{"compound": "amorphous HfO2 with a Cd3Ir overlayer", "method": "ML-r²SCAN", "remark": "a learned potential made the glass", "work of separation with slabs frozen at the interface geometry [J m⁻²]": 0.76}
{"compound": "Be3Si on amorphous ZrO2", "method": "ML-r²SCAN", "remark": "a learned potential made the glass", "work of separation with slabs frozen at the interface geometry [J m⁻²]": 3.02}
{"compound": "amorphous Al2O3 with a Ta3Al overlayer", "method": "ML-r²SCAN", "remark": "a learned potential made the glass", "work of separation with slabs frozen at the interface geometry [J m⁻²]": 2.21}
{"compound": "crystalline Mo3NbN4 on amorphous Al2O3 with 7 O/nm² between them", "method": "ML-r²SCAN", "remark": "a learned potential made the glass", "work of separation with slabs frozen at the interface geometry [J m⁻²]": 2.97}
{"compound": "crystalline TaAlC2 on amorphous Al2O3", "method": "ML-r²SCAN", "remark": "a learned potential made the glass", "work of separation with slabs frozen at the interface geometry [J m⁻²]": 1.67}
{"compound": "amorphous ZrO2 with an Os3Ti overlayer, with 4.5 O/nm² at the interface", "method": "ML-r²SCAN", "remark": "a learned potential made the glass", "work of separation with slabs frozen at the interface geometry [J m⁻²]": 3.49}
{"compound": "amorphous SiO2 with a SbSr overlayer", "method": "ML-r²SCAN", "remark": "a learned potential made the glass", "work of separation with slabs frozen at the interface geometry [J m⁻²]": 1.34}
{"compound": "amorphous HfO2 with a PtW overlayer", "method": "ML-r²SCAN", "remark": "a learned potential made the glass", "work of separation with slabs frozen at the interface geometry [J m⁻²]": 2.36}
{"compound": "amorphous SiO2 with a BiSr overlayer", "method": "ML-r²SCAN", "remark": "a learned potential made the glass", "work of separation with slabs frozen at the interface geometry [J m⁻²]": 1.29}
{"compound": "NiSr on amorphous Al2O3", "method": "ML-r²SCAN", "remark": "a learned potential made the glass", "work of separation with slabs frozen at the interface geometry [J m⁻²]": 1.98}
{"compound": "amorphous HfO2 with a W3Co overlayer", "method": "ML-r²SCAN", "remark": "a learned potential made the glass", "work of separation with slabs frozen at the interface geometry [J m⁻²]": 2.96}
{"compound": "amorphous SiO2 with a Ca3Ir overlayer", "method": "ML-r²SCAN", "remark": "a learned potential made the glass", "work of separation with slabs frozen at the interface geometry [J m⁻²]": 2.44}
{"compound": "amorphous ZrO2 with an OsHf overlayer", "method": "ML-r²SCAN", "remark": "a learned potential made the glass", "work of separation with slabs frozen at the interface geometry [J m⁻²]": 4.11}
{"compound": "amorphous HfSiO4 with a crystalline NiTa overlayer, with 4.5 O/nm² at the interface", "method": "ML-r²SCAN", "remark": "a learned potential made the glass", "work of separation with slabs frozen at the interface geometry [J m⁻²]": 1.88}
{"compound": "amorphous SiO2 with a W3Al overlayer", "method": "ML-r²SCAN", "remark": "a learned potential made the glass", "work of separation with slabs frozen at the interface geometry [J m⁻²]": 1.24}
{"compound": "Sb3Al on amorphous HfO2", "method": "ML-r²SCAN", "remark": "a learned potential made the glass", "work of separation with slabs frozen at the interface geometry [J m⁻²]": 1.36}
{"compound": "amorphous Al2O3 with a crystalline Ti3RuC4 overlayer", "method": "ML-r²SCAN", "remark": "a learned potential made the glass", "work of separation with slabs frozen at the interface geometry [J m⁻²]": 1.09}
{"compound": "amorphous HfO2 with a Co3Rh overlayer", "method": "ML-r²SCAN", "remark": "a learned potential made the glass", "work of separation with slabs frozen at the interface geometry [J m⁻²]": 1.93}
{"compound": "amorphous SiO2 with a SbSc overlayer", "method": "ML-r²SCAN", "remark": "a learned potential made the glass", "work of separation with slabs frozen at the interface geometry [J m⁻²]": 0.87}
{"compound": "amorphous HfSiO4 with a crystalline Zr3MoN4 overlayer", "method": "ML-r²SCAN", "remark": "a learned potential made the glass", "work of separation with slabs frozen at the interface geometry [J m⁻²]": 1.53}
{"compound": "amorphous HfO2 with an Al3W overlayer", "method": "ML-r²SCAN", "remark": "a learned potential made the glass", "work of separation with slabs frozen at the interface geometry [J m⁻²]": 1.91}
{"compound": "amorphous Al2O3 with a crystalline Mo3PdC4 overlayer, with 7 O/nm² at the interface", "method": "ML-r²SCAN", "remark": "a learned potential made the glass", "work of separation with slabs frozen at the interface geometry [J m⁻²]": 1.79}
{"compound": "amorphous HfO2 with a crystalline VWN2 overlayer", "method": "ML-r²SCAN", "remark": "a learned potential made the glass", "work of separation with slabs frozen at the interface geometry [J m⁻²]": 2.26}
{"compound": "amorphous SiO2 with a crystalline WN overlayer", "method": "ML-r²SCAN", "remark": "a learned potential made the glass", "work of separation with slabs frozen at the interface geometry [J m⁻²]": 1.08}
{"compound": "crystalline RePd on amorphous ZrO2", "method": "ML-r²SCAN", "remark": "a learned potential made the glass", "work of separation with slabs frozen at the interface geometry [J m⁻²]": 2.09}
{"compound": "Mg3Bi on amorphous Al2O3", "method": "ML-r²SCAN", "remark": "a learned potential made the glass", "work of separation with slabs frozen at the interface geometry [J m⁻²]": 1.47}
{"compound": "amorphous HfSiO4 with a crystalline Hf3Zr overlayer", "method": "ML-r²SCAN", "remark": "a learned potential made the glass", "work of separation with slabs frozen at the interface geometry [J m⁻²]": 3.17}
{"compound": "amorphous HfSiO4 with an OsNi overlayer", "method": "ML-r²SCAN", "remark": "a learned potential made the glass", "work of separation with slabs frozen at the interface geometry [J m⁻²]": 1.06}
{"compound": "amorphous Al2O3 with a Si3Ba overlayer", "method": "ML-r²SCAN", "remark": "a learned potential made the glass", "work of separation with slabs frozen at the interface geometry [J m⁻²]": 1.25}
{"compound": "Zn3Ti on amorphous HfO2", "method": "ML-r²SCAN", "remark": "a learned potential made the glass", "work of separation with slabs frozen at the interface geometry [J m⁻²]": 1.88}
{"compound": "amorphous SiO2 with a CuNi overlayer", "method": "ML-r²SCAN", "remark": "a learned potential made the glass", "work of separation with slabs frozen at the interface geometry [J m⁻²]": 0.52}
{"compound": "amorphous ZrO2 with a largely disordered Zr3Cu overlayer", "method": "ML-r²SCAN", "remark": "a learned potential made the glass", "work of separation with slabs frozen at the interface geometry [J m⁻²]": 4.30}